Estimates, from a fitted model

For each compound: ML-estimated band gap [eV]; ML-estimated thermal conductivity k [W/(m K)]
NiBr0.05O0.95 | 3.6 14.9
Zn0.62Cd0.38O | 2.7 12.0
CsNd2Ag2.96Cu0.04Te5 | 1.2 0.495
Tl3V2AsS11 | 1.5 0.78
monoclinic Li2NaP0.9Nb0.1O4 (#11) | 5.7 2.38
Bi1.3Ho0.7Zr2O7 | 3.4 1.15
Ge0.85Si0.15O2 (P42/mnm) | 5.1 25.6
Cs2Pd0.9Pt0.1I6 | 1.1 0.55
TiPt0.9Cu0.1O3 | 1.6 5.3
K0.94Cs0.06I | 5.9 1.80
orthorhombic CaBiF5 (#57) | 5.3 1.00
Al0.6In0.4N | 3.2 22.0
Na2Ce(NbO4)2 | 3.0 1.94
Yb0.8CoMo0.2O4 | 2.0 3.60
Al0.9In0.1As0.559Sb0.441 | 1.6 7.7
Y2Al7H27 | 4.4 5.1
Ba3Ho4ZnSb2O15 | 4.3 1.44
ScBaCuSe3 | 1.6 1.25
Mg1.2Mn0.8Al2S2Se3 | 3.0 1.86
HgCl0.7Br0.3 | 3.0 0.435
ZnY2O4 | 4.7 6.1
N2S3F0.04Cl0.96 | 2.3 2.20
Ba3TeSiO7 | 4.0 1.19
Cu7GeTe5I | 0.9 1.16
Li0.5Ge0.8Sn0.2Pb1.75S4 | 2.0 0.60
Rb2HgH4Se2O2 | 2.3 0.77
Ge0.73Sn0.27O2 | 4.2 27.9
K2.6Cs0.4Ti2Cl9 | 1.9 0.76
RbCoO2 | 1.4 5.2
KNd3S5 | 2.4 1.37
Ca2GaVO6 | 2.6 2.85
Cu0.06Zn0.94Cl2 | 4.0 1.69